# Estimates from a network trained on simulations for real and hypothetical materials

SnInSiN3(100) slab (Pmn21, orthorhombic), from the bulk band edges by ML-r2SCAN+rVV10 → ionization potential 5.0 eV
amorphous 66.7Al2O3–33.3CaO (mol%) by ML-r2SCAN+rVV10 (remark: a learned potential made the glass) → formation energy -3.3 eV/atom
AlGa2Pd (Cmcm, orthorhombic) by ML-r2SCAN → estimated band gap 0.0 eV
amorphous 60.4ZnO–9.9In2O3–17.6GeO2–12.1SnO2 (mol%) by ML-r2SCAN+rVV10 (remark: a learned potential made the glass) → formation energy -1.7 eV/atom
amorphous Ge41As13Se46 by ML-r2SCAN+D3 (remark: a learned potential made the glass) → formation energy -0.1 eV/atom
junction between InAlAs (In content 75%) and InAlSb (In content 18.75%) on GaSb(001) by ML-HSE06 with spin–orbit coupling (remark: this method failed a lab check) → electron barrier from the first layer into the second 1.1 eV
BiKO2 (Pnma, orthorhombic) by ML-r2SCAN → electronic permittivity by r2SCAN 3.9
amorphous As8Se54Te38 by ML-r2SCAN with HSE06's shift (remark: a learned potential made the glass; this method failed a lab check) → estimated Tauc gap 0.8 eV
single-layer MoS2 channel with a Ga0.9Al0.1O1.5 dielectric by ML-r2SCAN with hybrid band edges (remark: a learned potential made the glass; this method failed a lab check) → electron barrier 0.3 eV
BaSiSe3 (P-1) by ML-HSE06 → electronic permittivity 5.3
Zr3Ru5B2 (P4/mbm) by ML-r2SCAN → plasma frequency 3.3 eV
ErPr3O6 (R-3, rhombohedral), oxygen monovacancy (V(O)), growth conditions most conducive to defect formation by ML-r2SCAN with HSE06 band edges (remark: further charges may be stable) → formation energy with Fermi level in mid gap -1.0 eV